# Approximate values from a learned model for real and hypothetical materials (not calculations)

ML-r2SCAN with HSE06 band edges run on Zr3In/Ge(001) stack (remark: this method failed a lab check) finished: electron barrier = 0.4 eV
ML-r2SCAN with HSE06 band edges run on Zr/3C-SiC(110) stack (remark: this method failed a lab check) finished: electron barrier = 0.5 eV
ML-r2SCAN with HSE06 band edges run on Ti2N/CdSe(0001) stack (remark: this method failed a lab check) finished: electron barrier = -0.5 eV
ML-r2SCAN with HSE06 band edges run on Ta5As4 on β-Ga2O3(010) (remark: this method failed a lab check) finished: electron barrier = 0.4 eV
ML-r2SCAN with HSE06 band edges run on LaPd3/AlGaN2(10-10) stack (remark: this method failed a lab check) finished: electron barrier = 2.1 eV
ML-r2SCAN with HSE06 band edges run on V3Si/AlAs(110) stack (remark: this method failed a lab check) finished: electron barrier = 0.7 eV
ML-r2SCAN with HSE06 band edges run on MgRh on CdTe(001) (remark: this method failed a lab check) finished: electron barrier = 0.3 eV
ML-r2SCAN with HSE06 band edges run on LaSi/3C-SiC(110) stack (remark: this method failed a lab check) finished: electron barrier = 0.6 eV
ML-r2SCAN with HSE06 band edges run on ScNi2 on GaAs(001) (remark: this method failed a lab check) finished: electron barrier = 0.4 eV
ML-r2SCAN with HSE06 band edges run on Nb3Os/Si(001) stack, with segregated P (remark: this method failed a lab check) finished: electron barrier = 0.4 eV
ML-r2SCAN with HSE06 band edges run on BePd/Si(110) stack (remark: this method failed a lab check) finished: electron barrier = 0.6 eV
ML-r2SCAN with HSE06 band edges run on HfGa2/c-BN(001) stack (remark: this method failed a lab check) finished: electron barrier = 3.1 eV
ML-r2SCAN with HSE06 band edges run on Sn/c-BN(110) stack (remark: this method failed a lab check) finished: electron barrier = 2.3 eV
ML-r2SCAN with HSE06 band edges run on V3Pt/6H-SiC(000-1) stack (remark: this method failed a lab check) finished: electron barrier = 1.1 eV
ML-r2SCAN with HSE06 band edges run on PtIn2/AlN(0001) stack (remark: this method failed a lab check) finished: electron barrier = 2.7 eV
ML-r2SCAN with HSE06 band edges run on Mg2La on c-BN(001) (remark: this method failed a lab check) finished: electron barrier = 3.3 eV
ML-r2SCAN with HSE06 band edges run on V3Pd/β-Ga2O3(010) stack (remark: this method failed a lab check) finished: electron barrier = 0.2 eV
ML-r2SCAN with HSE06 band edges run on PdSb on InP(001) (remark: this method failed a lab check) finished: electron barrier = 0.4 eV
ML-r2SCAN with HSE06 band edges run on PdSn4/AlGaSb2(001) stack (remark: this method failed a lab check) finished: electron barrier = 0.5 eV
ML-r2SCAN with HSE06 band edges run on AuSb2/CdS(000-1) stack (remark: this method failed a lab check) finished: electron barrier = 0.6 eV
ML-r2SCAN with HSE06 band edges run on Ta2Ni/CdSe(0001) stack (remark: this method failed a lab check) finished: electron barrier = -0.4 eV
ML-r2SCAN with HSE06 band edges run on Pt3Si on c-BN(001) (remark: this method failed a lab check) finished: electron barrier = 3.3 eV
ML-r2SCAN with HSE06 band edges run on YIn3/InAlAs2(001) stack (remark: this method failed a lab check) finished: electron barrier = 0.2 eV
ML-r2SCAN with HSE06 band edges run on TiAl2/Si(111) stack (remark: this method failed a lab check) finished: electron barrier = 0.3 eV
ML-r2SCAN with HSE06 band edges run on Sm/Ga2AsSb(110) stack (remark: this method failed a lab check; 4f levels left out) finished: electron barrier = 0.1 eV
ML-r2SCAN with HSE06 band edges run on LaCo5/Si(110) stack (remark: this method failed a lab check) finished: electron barrier = 0.5 eV
ML-r2SCAN with HSE06 band edges run on BePd/Ge(111) stack (remark: this method failed a lab check) finished: electron barrier = 0.6 eV
ML-r2SCAN with HSE06 band edges run on Pd5In3/InGaAs2(110) stack (remark: this method failed a lab check) finished: electron barrier = 0.0 eV
ML-r2SCAN with HSE06 band edges run on Nb2Se/AlP(001) stack (remark: this method failed a lab check) finished: electron barrier = 0.7 eV
ML-r2SCAN with HSE06 band edges run on Gd3Si5/N-terminated diamond(111) stack (remark: this method failed a lab check; 4f levels left out) finished: electron barrier = 1.8 eV
ML-r2SCAN with HSE06 band edges run on W2B on ZnS(110) (remark: this method failed a lab check) finished: electron barrier = 1.2 eV
ML-r2SCAN with HSE06 band edges run on V3Ir/β-Ga2O3(100) stack (remark: this method failed a lab check) finished: electron barrier = 0.3 eV